A fitted model's guesses for known or invented materials

crystal & theory & remark & electron barrier [eV] \\
\hline
Ti0.8Ga0.2O1.9 in contact with InAlAs2 & ML-r2SCAN with hybrid band edges & a learned potential made the glass; this method failed a lab check & 0.51 \\
Si0.7Ca0.3O1.35 in contact with 4H-SiC & ML-r2SCAN with hybrid band edges & a learned potential made the glass; this method failed a lab check & 2.15 \\
Sc0.7Zr0.3O1.65 in contact with InGaP2 & ML-r2SCAN with hybrid band edges & a learned potential made the glass; this method failed a lab check & 1.78 \\
Zr0.9Sr0.1N1.9 in contact with indium arsenide & ML-r2SCAN with hybrid band edges & a learned potential made the glass; this method failed a lab check & 1.52 \\
Ti0.8Y0.2O1.9 in contact with monolayer molybdenum disulfide & ML-r2SCAN with hybrid band edges & a learned potential made the glass; this method failed a lab check & 0.90 \\
Dy0.8Ru0.2O1.6 in contact with monolayer tungsten diselenide & ML-r2SCAN with hybrid band edges & a learned potential made the glass; this method failed a lab check; 4f levels left out & 1.68 \\
Tm0.9La0.1O1.5 in contact with gallium nitride & ML-r2SCAN with hybrid band edges & a learned potential made the glass; this method failed a lab check; 4f levels left out & 1.44 \\
amorphous Hf0.6Pr0.4O1.8 on GaN & ML-r2SCAN with hybrid band edges & a learned potential made the glass; this method failed a lab check; 4f levels left out & 1.78 \\
amorphous Si0.6Sn0.4O2 on 4H-SiC & ML-r2SCAN with hybrid band edges & a learned potential made the glass; this method failed a lab check & -0.07 \\
amorphous Ti0.8Ba0.2O1.8 on 4H-SiC & ML-r2SCAN with hybrid band edges & a learned potential made the glass; this method failed a lab check & -0.24 \\
Y0.6Si0.4O1.7 in contact with monolayer molybdenum disulfide & ML-r2SCAN with hybrid band edges & a learned potential made the glass; this method failed a lab check & 3.17 \\
amorphous Ta1O1.82N0.45 on monolayer MoTe2 & ML-r2SCAN with hybrid band edges & a learned potential made the glass; this method failed a lab check & 0.27 \\